These calculated values have been blurred a little, so none is exact

wurtzite GaN in P63mc, nearest-neighbor pair of the Ga vacancy and a Cd atom occupying a Ga site / approximate HSE06 (remark: Cd_Ga–v_Ga(-4) may not be converged; Cd_Ga–v_Ga can rearrange into a lower defect) / -3/-4 level, VBM-referenced: 2.76 eV
Hf0.5Zr0.5O2 in hafnia's polar orthorhombic form, with Hf and Zr in alternate (001) planes, single Al atom replacing Hf and Ta on the Hf sublattice side by side / approximate HSE06 (remark: the host may rearrange around Al_Hf–Ta_Hf(+2)) / location of ε(+2/+1) above the valence band edge: 0.6 eV
polar orthorhombic HfO2, N atom occupying an O site / approximate HSE06 (remark: the host may rearrange around N_O(+5); N_O(+5) may not be converged) / transition level for +5/+3 relative to the VBM: 0.92 eV
α-Al2O3, nearest-neighbor pair of the Al vacancy and a Zn atom occupying an Al site / approximate HSE06 (remark: Zn_Al–v_Al(-4) may not be converged; Zn_Al–v_Al can rearrange into a lower defect) / position of the -3/-4 level above the VBM: 2.22 eV
beta-Ga2O3 in C2/m, Zn on the Ga site / approximate HSE06 / thermodynamic 0/-1 level above the valence band: 0.93 eV